Estimated by a model fitted to DFT

{"compound": "Co2MnSn(100) deposited on AlN(10-10)", "method": "ML-predicted r2SCAN+rVV10", "remark": "this method failed a lab check: work of separation", "separation work [J/m^2]": 2.8}
{"compound": "Zr3AlN(021) deposited on As(0001)", "method": "ML-predicted r2SCAN+rVV10", "separation work [J/m^2]": 2.28}